| Compound | Symmetry | Theory | Static dielectric constant ε_0 |
|---|---|---|---|
| K4GaPd2C3O12 | P21 | ML-r²SCAN | 7.4 |